Estimates from a network trained on simulations for real and hypothetical materials (not calculations)

ML-r2SCAN predicts that a film of largely disordered NiZr on Al2O3, interfacial oxygen 7 nm⁻² (remark: a learned potential made the glass) has a unrelaxed work of separation of 3.1 J/m².
an ML model of the study of a defect (r²SCAN, against HSE06's band edges) predicts that the Co_{P} defect in PB (space group F-43m) (remark: further charges may be stable) has a defect's formation energy in mid-gap, under the growth that favours it of 3.3 eV.